Estimated by a model fitted to DFT

Si-I, vanadium interstitial neighboring an Al substitutional
functional: ML-estimated HSE
binding energy of the complex (positive means attraction) for neutral defects: 1.69 eV

polar orthorhombic HfO₂ (Pca2₁), native Hf interstitial neighboring a Cu interstitial
functional: estimated HSE
binding energy of the complex (positive means attraction) for Fermi level at the conduction band minimum: 0.3 eV

4H-SiC (P6₃mc), K interstitial neighboring Au replacing C
functional: estimated HSE
binding energy of the complex (positive means attraction) for (Au_C-Kᵢ)× from Au_C′ + Kᵢ•: 1.12 eV